Estimates, from a fitted model

Columns: ML-estimated formation energy [eV/atom]; ML-estimated melting temperature T_m [K]; ML-estimated Vickers hardness [GPa]
Sr₃P₂ (strontium phosphide) -1.20 1800 2.41
Ti₃Lu₄O₁₂ -3.63 2200 11.3
Na₂SiSnO₅ -2.44 1500 4.86
I₂H₄O₃ (Pmmn, No. 59) -0.57 360 1.18
Mo₃N₄ -0.44 2000 17.9
Ag3MoO3N (Pmn21) -0.72 930 2.13
AlBa -0.25 1100 1.95
KSbSi₃O₉ -2.67 1600 6.3
TbGa4 -0.47 1000 3.22
Y2NiO4 -3.10 2200 7.8
H₃WNO₃ -1.21 630 1.90
Tc₂Te₄O₁₁ (P2₁/c, No. 14) -1.16 850 3.18
Gd2N3 -1.31 1800 9.3
Sn₂Cu -0.05 670 3.11
Ni₂InTe (Pm3̄m, No. 221) -0.26 1200 2.97
Zn₃AsN -0.17 1300 4.64